{"formula": "monolayer BiOI on Td-WTe2", "xc": "ML-r2SCAN+rVV10", "energy per unit area to separate the interface into unrelaxed slabs [J/m²]": 0.21}
{"formula": "Lu2ZnS4", "sg": "Pnma", "xc": "ML-r2SCAN", "electronic contribution to the dielectric constant from r2SCAN": 5.60}
{"formula": "TiSnS3", "sg": "Pnma, No. 62", "case": "(Ti_Sn + Sn_Ti) defect complex, charge: 0", "xc": "ML-r2SCAN+rVV10", "energy required to interchange two atoms on nearby lattice sites [eV]": 2.09}
{"formula": "Zn3Al2La12Se24", "sg": "I-4m2, No. 119", "xc": "ML-r2SCAN", "electron band mass [m_e]": 0.71}
{"formula": "CsErCdTe3", "sg": "Cmcm, No. 63", "case": "N dopant on a Te site, defect formation energy minimized over growth conditions", "xc": "ML-r2SCAN+rVV10 with HSE06 band edges", "remark": "further charges may be stable", "formation energy for E_F in the middle of the band gap [eV]": 1.62}
{"formula": "LiCoV4O8", "sg": "R3m", "xc": "ML-HSE06", "estimated energy gap [eV]": 1.97}
{"formula": "ScWO4Br", "sg": "R3, No. 146", "xc": "ML-r2SCAN", "hole effective mass m_p* [m_e]": 2.90}
{"formula": "glassy 82.2WO3·16.2SiO2·1.5Nb2O5", "xc": "ML-r2SCAN+rVV10", "remark": "a learned potential made the glass", "formation energy relative to the pure elements [eV/atom]": -2.31}
{"formula": "Er3FeGaS7", "sg": "P63, No. 173", "xc": "ML-r2SCAN and HSE06", "electronic dielectric constant": 6.34}
{"formula": "C14H10ClNO2", "sg": "Cmce, No. 64", "xc": "ML-r2SCAN+rVV10", "estimated energy gap [eV]": 2.71}
{"formula": "Ca0.8In0.2O1.45Ba0.36/GaN", "xc": "ML-r2SCAN with hybrid band edges", "remark": "a learned potential made the glass; this method failed a lab check", "conduction band offset (insulator relative to the semiconductor) [eV]": 0.63}
{"formula": "amorphous N58Si42 at 2.551 g/cm³", "xc": "ML-r2SCAN+rVV10", "remark": "a learned potential made the glass", "formation energy relative to the pure elements [eV/atom]": -0.96}
{"formula": "TlTmTe2", "sg": "Cmcm", "xc": "ML-r2SCAN and r2SCAN+rVV10", "ε(0)": 23.5}
{"formula": "yttrium orthoferrite", "sg": "R-3c, No. 167", "case": "(11-20) facet, from the bulk band edges", "xc": "ML-HSE06", "E_vac − E_VBM [eV]": 6.95}
{"formula": "ZnTlGaTeSe3", "sg": "P1, No. 1", "xc": "ML-r2SCAN and r2SCAN+rVV10", "electronic dielectric constant": 8.4}
{"formula": "amorphous Te55Fe28Na17 oxide", "xc": "ML-r2SCAN with HSE06's shift", "remark": "a learned potential made the glass; this method failed a lab check", "estimated Tauc gap energy E_T [eV]": 3.55}
{"formula": "CaCoNiAs2", "sg": "I-4m2, No. 119", "xc": "ML-r2SCAN", "estimated energy gap [eV]": 0.00}
{"formula": "Lu2SeS2", "sg": "R-3m, No. 166", "case": "(S_Se + Se_S) defect complex, charge: 0", "xc": "ML-r2SCAN+rVV10", "energy required to interchange two atoms on nearby lattice sites [eV]": 0.09}
{"formula": "TiIr contact to InAlAs2(001)", "xc": "ML-r2SCAN", "interface energy per unit area [J/m²]": 0.78}
{"formula": "tin", "sg": "Fd-3m, No. 227", "case": "dilute Ge impurity", "xc": "ML-r2SCAN", "enthalpy of solution from the pure element [eV]": 0.32}
{"formula": "Sr3MgGe3O9", "sg": "P1, No. 1", "xc": "ML-r2SCAN+rVV10", "remark": "without LO-TO splitting", "highest-frequency Γ mode without LO–TO splitting [cm-1]": 837}
{"formula": "La3Ag", "sg": "Pnma, No. 62", "xc": "ML-r2SCAN", "modulus of rigidity [GPa]": 11.5}
{"formula": "Rh(001) deposited on B-terminated Ta2B(001) (CuAl2 type)", "xc": "ML-r2SCAN+rVV10", "remark": "this method failed a lab check", "interfacial work of separation [J/m²]": 5.72}
{"formula": "Sr3Ge2O7", "sg": "Cmcm, No. 63", "case": "(100) facet, from the bulk band edges", "xc": "ML-r2SCAN", "E_vac − E_VBM [eV]": 4.08}